chlorine in cobalt at 450 K by ML-r²SCAN -> free energy of segregation to grain boundaries -1.26 eV
(001) LaV3O9 surface (No. 11) by ML-r²SCAN -> ionization energy 7.80 eV
ordered Hg0.5Zn0.5O (No. 15) by ML-r²SCAN -> electronic permittivity by r2SCAN 5.18
α-tantalum metal, single selenium impurity atom by ML-r²SCAN -> heat of solution from its element 0.08 eV
Eu2Ga17 (No. 194) by ML-r²SCAN -> estimated band gap 0.00 eV
BaCuO2 (barium cuprate) (No. 191) by ML-r²SCAN+U -> shear modulus 25.8 GPa
LiGdP4O12 (lithium gadolinium tetraphosphate) (No. 15) by ML-r²SCAN+rVV10 -> formation energy -2.70 eV per atom
Sc12AlSn2Rh5Au (No. 189) by ML-r²SCAN -> plasma frequency 2.13 eV
monolayer ZrS3 on Ag(100) by ML-r²SCAN+rVV10 with HSE06 band edges (remark: this method failed a lab check) -> electron barrier 0.09 eV
zirconium monosilicide/aluminum nitride (000-1) Schottky contact by ML-r²SCAN with HSE06 band edges (remark: this method failed a lab check) -> electron barrier 2.18 eV
Ba4ZrCrInS9 (P-1) by ML-r²SCAN -> shear modulus 30.4 GPa
U5In2Ga3Sb5 (Cmmm) by ML-r²SCAN+rVV10 -> plasma frequency 2.09 eV